crystal  theory  mass density [g/cc]
amorphous Ga81Sr11Y8 oxide  an ML model of a learned potential  4.33
amorphous Ga–Sb–Te–Se (11 at.% Ga, 13 at.% Sb, 31 at.% Te and 45 at.% Se)  an ML model of a learned potential  5.21
amorphous Ge21Sb14Te65  an ML model of a learned potential  5.63
amorphous Ge14Sb13Si22Se51  an ML model of a learned potential  3.95
amorphous As50Ta50 oxynitride with 26% N  an ML model of a learned potential  5.72
amorphous gallium aluminum oxide (Al/(Ga+Al) = 0.38)  an ML model of a learned potential  3.83
amorphous Si-Ta-Ti-O-N (cation ratio Si:Ta:Ti = 61:35:4, N/(N+O) = 0.26)  an ML model of a learned potential  4.38
amorphous YSiTaOx (Y:Si:Ta = 61:27:12)  an ML model of a learned potential  4.94
amorphous Si53Mg47 oxynitride with 21% N  an ML model of a learned potential  2.73
amorphous Si–As–S (63 at.% Si, 26 at.% As and 11 at.% S)  an ML model of a learned potential  3.52
amorphous SiAlTaOx (Si:Al:Ta = 76:18:6)  an ML model of a learned potential  2.55
amorphous Co65Y35 oxide  an ML model of a learned potential  4.59